Calculated results with some random noise added

## monoclinic hafnia [P2_1/c, monoclinic], Y_{Hf}-v_{O} complex
approximate HSE06 results
transition level above valence band (-1/-2): 5.45 eV

## m-zirconium dioxide, v_{O}-v_{O} complex
approximate HSE06 results
remark: at or just beyond a band edge in HSE06
transition level above valence band (-2/-3): 5.53 eV

## α-aluminum oxide [R-3c, rhombohedral], C_{Al}-Zn_{Al} complex
approximate HSE06 results
transition level above valence band (+3/+2): 0.18 eV

## wurtzite gallium(III) nitride [P6_3mc, hexagonal], Li_{Ga}-Sc_{Ga} complex
approximate HSE06 results
transition level above valence band (0/-1): 0.06 eV